Estimates, from a fitted model

For each compound: ML-estimated melting point T_m [kelvins]; ML-estimated highest optical phonon frequency [meV]; ML-estimated formation enthalpy [eV atom⁻¹]
Pr3Al5O12: 2100, 105, -3.6
TmRu4P12: 1700, 63.2, -0.66
RbDyP2H2CO7: 1100, 275, -2.3
RbGaTe2: 1000, 28.0, -0.8
BaHg2SeO6: 1100, 107, -1.3
Pnma La0.8Ga0.2CoS2.982: 1400, 48.5, -1.4
CeAl13: 1100, 45.9, -0.17
Mg3HoSbP2: 1600, 40.6, -0.9
TiPt2: 2100, 26.1, -0.8
MnZnSb: 980, 24.4, -0.18
Pnma CrPdSi: 1500, 47.0, -0.43
Eu2GeI: 1400, 19.6, -1.3
CsTeCN: 540, 277, -0.27
Gd0.94Eu0.06H3O3: 960, 426, -2.1
Sm26C8In9: 1700, 37.6, -0.54
CoSb2Cl12: 430, 48.4, -0.9
Cs4FeI6: 760, 18.0, -1.4
tetrachlorostannane (SnCl4): 290, 49.8, -1.1
Na0.94Cs0.06YbS2: 1600, 34.6, -2.0
NaTeNO5: 750, 152, -1.0
SrGa2SiS6: 1300, 68.2, -1.3
Fe2PdCl8: 540, 50.5, -0.9
TiC0.85N0.15: 3200, 84.7, -1.1
NdH9C3: 570, 399, -0.31
CaZn: 930, 21.7, -0.24
Cs2LaCl5: 1000, 27.5, -2.6
Ir2SeO5: 1300, 97.3, -0.8
MnAlPd: 1500, 38.1, -0.59
Sn4S17: 650, 56.0, -0.27
I4/mcm S5Si3: 900, 78.0, -0.75
Sc0.6V0.4: 1500, 34.1, -0.01
P31c Cl4S: 240, 66.2, -0.29